At the ML-DFT-r2SCAN level, DyCr10Ag2S17 in F-43m (at 300 K) shows a four phonon percent of heat carrying phonons scattering of 6.4. According to ML-DFT-r2SCAN, cubic NbTl3S4 in #217 has a largest longitudinal g of 261 mV m/N. According to ML-DFT-r2SCAN, Hf(SO4)2 in R3 has an estimated least direct gap of 5.37 eV. According to ML-DFT-r2SCAN, Zr4NbGe3 in I4/mcm has a permittivity at 633 nm (ε2) of 18.7. At the ML-DFT-r2SCAN level, monoclinic PdNiSc3 in #11 shows a states at Fermi level of 0.78 per eV per atom. According to ML-DFT-r2SCAN, Zn3Ga8Bi3 in Immm has a resistivity times mean free path of 13.6 ×10⁻¹⁶ Ω m². At the ML-DFT-r2SCAN level, Mn2Rh9Pd in P4/mmm shows an absorption of a small sphere in water (400 to 700 nm) of 8.74 μm²/μm³. At the ML-r2SCAN+rVV10 with HSE06 band edges level, a rhombohedral Sb (0001) contact on tetragonal BaHfN2 (001) (remark: this method failed a lab check) shows a hole barrier of 0.44 eV. At the ML-DFT-r2SCAN level, monoclinic Ra3B6O11F2 in #4 shows a largest shear thickness coupling k2 of 1.0 %. According to ML-DFT-r2SCAN, cubic RuScLiTe in #216 has a hole density of states mass of 1.69 m_e. At the ML-DFT-r2SCAN level, orthorhombic Pt4MoRh in #47 shows a rms Fermi velocity of 4.44 ×10⁵ m/s. According to ML-r2SCAN+rVV10, tetragonal Ge3Sb2As in #139 has a Poisson ratio of 0.254. At the ML-DFT-r2SCAN level, monoclinic In2Zr3F14 in #15 shows a total infrared intensity of 8601 km/mol. According to ML-DFT-r2SCAN, orthorhombic Ag2Mg3Sc3 in #47 has a cohesive energy of 3.01 eV/atom. At the ML-r2SCAN+U level, triclinic In3O5 in #2 shows a density of 6.77 g/cm³. At the ML-r2SCAN+U+rVV10 shifted to the HSE06 gap level, KAgCoBr4 in I-4 shows an estimated onset above band gap of 0.100 eV. According to ML-r2SCAN+rVV10, cubic CoGa (110) deposited on hexagonal MoS2 (0001) has an interface dipole of 0.20 eV. At the ML-DFT-r2SCAN level, monoclinic InPdBa3 in #12 shows an interband ε2 (0.5 eV) of 43.3. According to ML-vdW-DF3-opt2, SnSe in Pnma has a density of 6.16 g/cm³. At the ML-r2SCAN+rVV10 level, trigonal VOSe in #156 shows an absorption of a small sphere in water (400 to 700 nm) of 18.9 μm²/μm³. At the ML-r2SCAN+U and PBEsol+U level, monoclinic Lu3MgO8 in #12 shows a strongest infrared line's intensity of 1369 km/mol. At the ML-DFT-r2SCAN level, cubic Ag18Pt4Y3Ba8 in #221 shows a longitudinal sound speed of 3.09 km/s. At the ML-DFT-r2SCAN level, BaCr2Al in R-3m shows a wavelength (dip in reflectance) of 498 nm. At the ML-HSE06 + spin-orbit coupling level, Ge/InN on GaAs0.8125P0.1875(001) shows an estimated second layer's gap of 0.609 eV.